Properties predicted by machine learning for materials that may not exist (not first-principles results)

orthorhombic CsH2AsO4(012) surface / ML-r2SCAN / surface energy 0.24 J m⁻²
Ag2FeGa [P4/mmm], (100) surface / ML-r2SCAN / electron work function 4.22 eV
monolayer MoSi2N4 on PdTe2 / ML-r2SCAN+rVV10 / work of separation without relaxation 0.27 J m⁻²
ZrBa2O4 [P4122, tetragonal] / ML-r2SCANh / static dielectric constant 22.2
cubic LaZn(100) on orthorhombic YF3(010) / ML-r2SCAN+rVV10 with HSE06 band edges (remark: this method failed a lab check) / n-type SBH 2.48 eV
α-In2Se3 monolayer (tetrahedral In down) supported on Cu(100) / ML-r2SCAN+rVV10 / work of separation without relaxation 0.85 J m⁻²
β-AlIn0.25Ga0.75O3/β-Ga2O3 interface, (010) orientation, at the in-plane lattice constant of β-Al0.5Ga1.5O3 / an ML model of a dielectric-dependent hybrid + spin-orbit coupling (remark: this method failed a lab check) / ΔEv (β-AlIn0.25Ga0.75O3 relative to β-Ga2O3) -0.05 eV
ZrRh6V5 [Immm, orthorhombic] / ML-r2SCAN / predicted electronic band gap 0.00 eV
Rh, dilute Sc dopant / ML-r2SCAN / heat of solution with respect to the pure elemental solute -2.36 eV
BiNb2S10 [P21212, orthorhombic] / ML-r2SCAN / r2SCAN electronic dielectric constant 6.50
IrAgRb2F6 [Fm-3m, cubic] / ML-r2SCAN+rVV10 / hole effective mass mh* 9.2 m_e
amorphous Ge19Sb9Te53Se19 / ML-r2SCAN+rVV10 (remark: a learned potential made the glass) / E-modulus 18.8 GPa
Ni3MnP4O16 [Pm, monoclinic] / ML-r2SCAN+U / compression modulus 72 GPa
CuNi3 [I4/mmm, tetragonal] / ML-r2SCAN / compression modulus 204 GPa
amorphous Ti53Nb27W20 oxide / ML-r2SCAN with HSE06's shift (remark: a learned potential made the glass; this method failed a lab check) / predicted Tauc band gap 4.00 eV
amorphous Al-Mg-O (cation ratio Al:Mg = 82:18) / ML-r2SCAN (remark: a learned potential made the glass) / DC dielectric constant 8.6